Surrogate-model predictions

- hexagonal Sm(0001)/rhombohedral Pt2Te3(0001): ML-r2SCAN+rVV10 work of separation 1.96 J/m2